A fitted model's guesses for materials that may not exist (not first-principles results).

ML-r2SCAN meta-GGA run on AlO(OH) (No. 160), (10-11) facet, from the bulk band edges finished: ionization potential = 8.02 eV
ML-r2SCAN+U run on CaV4O9 (No. 85), (100) facet, from the bulk band edges finished: ionization potential = 7.00 eV
ML-HSE06 hybrid DFT run on CaNd2TiO6 (No. 14), (010) facet, from the bulk band edges (remark: 4f levels left out) finished: ionization potential = 6.89 eV
ML-r2SCAN meta-GGA run on Hf2SiO6 (No. 15), (100) facet, from the bulk band edges finished: ionization potential = 7.87 eV
ML-HSE06 hybrid DFT run on Ra2PbO4 (No. 139), (110) facet, from the bulk band edges finished: ionization potential = 6.26 eV
ML-HSE06 hybrid DFT run on H2Ti6O13 (No. 12), (112) facet, from the bulk band edges finished: ionization potential = 8.27 eV
ML-HSE06 hybrid DFT run on PbP2O7 (No. 205), (110) facet, from the bulk band edges finished: ionization potential = 10.87 eV
ML-r2SCAN meta-GGA run on Li2EuGeS4 (Cmcm), (001) surface, from the bulk band edges finished: ionization potential = 3.80 eV
ML-HSE06 hybrid DFT run on BaSrY2Se6 (No. 2), (010) facet, from the bulk band edges finished: ionization potential = 4.87 eV
ML-HSE06 hybrid DFT run on Rb2WS4 (Pnma), (101) surface, from the bulk band edges finished: ionization potential = 5.86 eV
ML-r2SCAN meta-GGA run on Mg6Sn2Si (No. 71), (011) facet, from the bulk band edges finished: ionization potential = 3.46 eV
ML-HSE06 hybrid DFT run on Sr2As2O7 (No. 62), (001) facet, from the bulk band edges finished: ionization potential = 7.65 eV